# Estimates from a network trained on simulations (not calculations)

Calculations on AlMo4As4Se14 (C2221) with ML-DFT-r2SCAN yield an elastic shear modulus of 18.1 GPa.